These calculated values have been blurred a little, so none is exact.

At the approximate DFT-HSE06 level, the metastable (−/2−) defect level below the bottom of the conduction band for a tin–sulfur defect pair (SnHf–SO) in monoclinic HfO2 (remark: a level of S_O–Sn_Hf may be missing) is 1.4 eV.
For the metastable (0/−) defect level below the bottom of the conduction band of a lutetium–aluminum defect pair (LuHf–AlHf) in monoclinic HfO2 (P21/c) (remark: the host may rearrange around Al_Hf–Lu_Hf(0)), approximate DFT-HSE06 yields about 4.11 eV.
Approximate DFT-HSE06 | Si on Ga's site next to a vacancy of Ga in InGaZnO4 (P2/m, an ordered alloy) (remark: Si_Ga–v_Ga can rearrange into a lower defect) | metastable (−/2−) defect level below the bottom of the conduction band | 1.96 eV
Approximate DFT-HSE06 predicts the metastable (3+/2+) defect level below the bottom of the conduction band for a hydrogen–vacancy defect pair (H_i–V_O) in B4 OZn to be about 0.97 eV.
The short answer is that the approximate DFT-HSE06 metastable (2+/+) defect level below the bottom of the conduction band for a nitrogen–nitrogen defect pair (NO–NO) in θ-Al2O3 is about 4.4 eV.
The approximate DFT-HSE06 data give the metastable (+/0) defect level below the bottom of the conduction band for a vacancy–phosphorus defect pair (VC–PC) in 4H-CSi (P63mc) as 0.48 eV.
Evaluating the metastable (4+/3+) defect level below the bottom of the conduction band for a sulfur–calcium defect pair (SO–CaHf) in m-HfO2 (remark: Ca_Hf–S_O(+4) may not be converged) with approximate DFT-HSE06 gives about 4.1 eV.
The approximate DFT-HSE06 metastable (0/−) defect level below the bottom of the conduction band for a vacancy–gallium defect pair (VO–GaGe) in rutile GeO2 is 1.2 eV.
Approximate DFT-HSE06 metastable (−/2−) defect level below the bottom of the conduction band for a hydrogen–vacancy defect pair (H_i–V_Ti) in antiferrodistortive O3SrTi (remark: sensitive to the host's soft mode; the perfect host can distort, which the reference lacks): 1.76 eV.
